Crystal & Symmetry & System & Functional & Remark & Result \\
\hline
amorphous In32Sn27W22Mg19 oxide & - & - & ML-r²SCAN+rVV10 & a learned potential made the glass & Young's modulus 97 GPa \\
β-Al0.25In0.5Ga1.25O3/β-In0.5Ga1.5O3, strained to β-Al0.25In0.25Ga1.5O3 (010) & - & - & an ML model of a dielectric-dependent hybrid + SOC & this method failed a lab check & electron barrier from the first layer into the second -0.19 eV \\
Y2RhB2(0 1 0) surface & C2/m & - & ML-DFT (r2SCAN) & - & work function 3.31 eV \\
film of YFe on a-HfO2 & - & - & ML-DFT (r2SCAN) & a learned potential made the glass & unrelaxed work of separation 3.17 J/m² \\
monolayer α-In2Se3 (tetrahedral In down) on Ga(010) & - & - & ML-r²SCAN+rVV10 with HSE06 band edges & this method failed a lab check & electron barrier 0.32 eV \\
GaS monolayer on a Ta2Se electrode & - & - & ML-r²SCAN+rVV10 with HSE06 band edges & this method failed a lab check & electron barrier 0.37 eV \\
Rb2Ba5F12 & R-3m & - & ML-r²SCAN+rVV10 & - & hole mass 12.6 m_e \\
Na14FeNi23As16Ru2 & Pm & - & ML-DFT (r2SCAN) & - & formation energy -0.36 eV/atom \\
AlP(100) (F-43m)/Bi2WO6(100) (Pca2_1) interface & - & - & ML-r²SCAN+rVV10 with HSE06 band edges & - & valence offset (film less substrate) 2.05 eV \\
bilayer GaPSe3 & - & - & ML-r²SCAN+rVV10 & this method failed a lab check & work of separation 0.259 J/m² \\
TiFe/N-terminated diamond(110) interface & - & - & ML-DFT (r2SCAN) & - & interface energy 4.12 J/m² \\
TaLaN & P4/nmm & migration of the N vacancy, path: the easiest & ML-r²SCAN on a learned potential's paths & - & migration barrier 2.24 eV \\